Estimated by a model fitted to DFT

With estimated r2SCAN+rVV10, we obtain for Fd-3m Pd13Te3(100) on F-43m SiC(110) (remark: this method failed a lab check: work of separation) a W_sep of 3.03 J m⁻². Calculations on Bi2GeO5 (110) covered by tetragonal barium titanate (110) with estimated r2SCAN+rVV10 yield a W_sep of 1.32 J m⁻².